At the ML-r2SCAN with HSE06's shift level, amorphous Ag0.05Ge0.07Te0.65S0.23 (remark: a learned potential made the glass; this method failed a lab check) shows a predicted Tauc gap of 0.52 eV. At the ML-r2SCAN with HSE06's shift level, amorphous Si0.61Zn0.36Al0.03O1.625 (remark: a learned potential made the glass; this method failed a lab check) shows a predicted Tauc gap of 4.53 eV. At the ML-r2SCAN with HSE06's shift level, amorphous Hf59P27Co8Y6 oxide (remark: a learned potential made the glass; this method failed a lab check) shows a predicted Tauc gap of 5.29 eV. At the ML-r2SCAN with HSE06's shift level, amorphous Zr0.69Zn0.31O1.69 (remark: a learned potential made the glass; this method failed a lab check) shows a predicted Tauc gap of 4.99 eV. According to ML-r2SCAN with HSE06's shift, amorphous ZrLaHfOxNy (Zr:La:Hf = 46:38:16, O:N = 73:27) (remark: a learned potential made the glass; this method failed a lab check) has a predicted Tauc gap of 3.48 eV. At the ML-r2SCAN with HSE06's shift level, amorphous Al45B38Si17 oxynitride with 35% N (remark: a learned potential made the glass; this method failed a lab check) shows a predicted Tauc gap of 5.26 eV. According to ML-r2SCAN with HSE06's shift, amorphous B66Cu34 oxide (remark: a learned potential made the glass; this method failed a lab check) has a predicted Tauc gap of 4.50 eV. At the ML-r2SCAN with HSE06's shift level, amorphous Y0.35Al0.25Bi0.2Hf0.2O1.6 (remark: a learned potential made the glass; this method failed a lab check) shows a predicted Tauc gap of 4.05 eV. At the ML-r2SCAN with HSE06's shift level, amorphous Zr0.49Ta0.41Hf0.1O2.205 (remark: a learned potential made the glass; this method failed a lab check) shows a predicted Tauc gap of 4.83 eV. According to ML-r2SCAN with HSE06's shift, amorphous As0.4Sb0.39Se0.21 (remark: a learned potential made the glass; this method failed a lab check) has a predicted Tauc gap of 0.48 eV. At the ML-r2SCAN with HSE06's shift level, amorphous Ti0.54Hf0.31Nb0.15O2.075 (remark: a learned potential made the glass; this method failed a lab check) shows a predicted Tauc gap of 4.13 eV. According to ML-r2SCAN with HSE06's shift, amorphous Co73Zr27 oxynitride with 18% N (remark: a learned potential made the glass; this method failed a lab check) has a predicted Tauc gap of 3.46 eV. According to ML-r2SCAN with HSE06's shift, amorphous In0.6Sn0.2Ga0.2O1.6 (remark: a learned potential made the glass; this method failed a lab check) has a predicted Tauc gap of 2.19 eV. According to ML-r2SCAN with HSE06's shift, amorphous Zr0.66Mg0.3Ti0.04O1.7 (remark: a learned potential made the glass; this method failed a lab check) has a predicted Tauc gap of 4.87 eV. At the ML-r2SCAN with HSE06's shift level, amorphous Ni35Te48Se17 (remark: a learned potential made the glass; this method failed a lab check) shows a predicted Tauc gap of 1.26 eV. At the ML-r2SCAN with HSE06's shift level, amorphous Hf0.38Zr0.24Se0.38 (remark: a learned potential made the glass; this method failed a lab check) shows a predicted Tauc gap of 2.69 eV. At the ML-r2SCAN with HSE06's shift level, amorphous Ge0.23Si0.19Se0.27S0.31 (remark: a learned potential made the glass; this method failed a lab check) shows a predicted Tauc gap of 1.68 eV. At the ML-r2SCAN with HSE06's shift level, amorphous Si0.48Zn0.42W0.1O1.68 (remark: a learned potential made the glass; this method failed a lab check) shows a predicted Tauc gap of 4.57 eV. At the ML-r2SCAN with HSE06's shift level, amorphous Ti0.46La0.4Al0.14O1.73 (remark: a learned potential made the glass; this method failed a lab check) shows a predicted Tauc gap of 4.51 eV. At the ML-r2SCAN with HSE06's shift level, amorphous Y57Lu28Si15 oxide (remark: a learned potential made the glass; this method failed a lab check) shows a predicted Tauc gap of 5.43 eV. According to ML-r2SCAN with HSE06's shift, amorphous Ni66Ag29P5 oxide (remark: a learned potential made the glass; this method failed a lab check) has a predicted Tauc gap of 2.84 eV. At the ML-r2SCAN with HSE06's shift level, amorphous La63Mo20Cr17 oxynitride with 36% N (remark: a learned potential made the glass; this method failed a lab check) shows a predicted Tauc gap of 3.26 eV. According to ML-r2SCAN with HSE06's shift, amorphous Ge0.22Te0.08Se0.7 (remark: a learned potential made the glass; this method failed a lab check) has a predicted Tauc gap of 1.56 eV. At the ML-r2SCAN with HSE06's shift level, amorphous La0.42P0.33Si0.25O1.955 (remark: a learned potential made the glass; this method failed a lab check) shows a predicted Tauc gap of 6.58 eV. At the ML-r2SCAN with HSE06's shift level, amorphous HfSiAlOxNy (Hf:Si:Al = 42:30:28, O:N = 50:50) (remark: a learned potential made the glass; this method failed a lab check) shows a predicted Tauc gap of 3.87 eV. At the ML-r2SCAN with HSE06's shift level, amorphous Sb26Ge25Ga11Se38 (remark: a learned potential made the glass; this method failed a lab check) shows a predicted Tauc gap of 0.59 eV. According to ML-r2SCAN with HSE06's shift, amorphous Ge0.67B0.33 (remark: a learned potential made the glass; this method failed a lab check) has a predicted Tauc gap of 1.16 eV. At the ML-r2SCAN with HSE06's shift level, amorphous SiZrTiOxNy (Si:Zr:Ti = 44:42:14, O:N = 50:50) (remark: a learned potential made the glass; this method failed a lab check) shows a predicted Tauc gap of 3.26 eV. According to ML-r2SCAN with HSE06's shift, amorphous Sn0.07As0.09Se0.84 (remark: a learned potential made the glass; this method failed a lab check) has a predicted Tauc gap of 1.37 eV. At the ML-r2SCAN with HSE06's shift level, amorphous Ti73Ga22Ni5 oxide (remark: a learned potential made the glass; this method failed a lab check) shows a predicted Tauc gap of 4.04 eV. According to ML-r2SCAN with HSE06's shift, amorphous SiAlBOxNy (Si:Al:B = 56:24:20, O:N = 62:38) (remark: a learned potential made the glass; this method failed a lab check) has a predicted Tauc gap of 5.38 eV. At the ML-r2SCAN with HSE06's shift level, amorphous Si0.56Bi0.44O1.78 (remark: a learned potential made the glass; this method failed a lab check) shows a predicted Tauc gap of 4.21 eV.